Machine-learning estimates, not calculations

When the Ti–W complex (TiHf–WHf) in hafnium dioxide (No. 29) is calculated with estimated DFT-HSE06 (remark: shallow levels aren't counted), the (4−/5−) CTL above the VBM is 5.6 eV. When the B–Ga complex (BAl–GaAl) in α-aluminium oxide (No. 167) is calculated with ML-DFT-HSE06 (remark: shallow levels aren't counted), the (2−/4−) CTL above the VBM is 7.94 eV.